Estimates, from a fitted model

# ML-estimated band gap [eV]; ML-estimated Debye temperature [kelvin]; ML-estimated highest phonon frequency ω_max [THz]; ML-estimated formation energy [eV/at.]
CaLa₁.₈Nd₀.₂ZrO₆: 5.11 446 20.8 -3.71
RbBa₄Zr₃ScS₁₂: 1.79 270 13.0 -2.11
Sr₀.₃Ca₀.₇NiGe₂S₆: 1.80 283 13.6 -0.86
Dy₆Zn₃Si₄Cl₄O₁₈: 5.77 394 30.6 -3.19
rubidium zirconium silver telluride (Rb₂ZrAg₂Te₄): 1.73 139 6.62 -0.86
As₀.₂Sb₁.₈Se₃: 1.13 176 7.01 -0.24
Sn0.95Nd0.05S3: 1.94 230 12.7 -0.49
Ga₀.₄₅Cd₀.₄Sb₀.₆Te₀.₅₅: 0.87 190 6.48 -0.29